Estimates for ideal, clean interfaces

Crystal	Functional	Work of separation [J/m^2]
R-3m RbDyO2(0001) on 4H SiC(0001)A	surrogate r²SCAN+rVV10	0.5